Estimates, from a fitted model

For each compound: ML-estimated Youngs modulus [GPa]; ML-estimated volume per atom [Å³]
Ga3ErC3: 259 13.07
NbSc3Se12Sn2Te11: 40.4 28.2
Nb0.66Mn2.34: 213 13.43
Ti2V3Zr4N: 152 17.22
Gd3NbO7: 182 13.64
Ta2Zr: 91 20.0
Ti0.88Ca0.12N: 418 10.09
Co2.56MnGa0.44: 199 11.95
Ru3Re: 514 13.78
TiNbScTaHfC5: 438 11.62
ScP3: 131 17.21
Fe0.99Ni0.01: 203 11.79
Cu3C: 138 11.32
Ti0.22Mn0.33Ta0.44V0.01C: 409 10.23
Er2S7Ge2: 65 22.8
ReTe2 (rhenium ditelluride): 68 25.4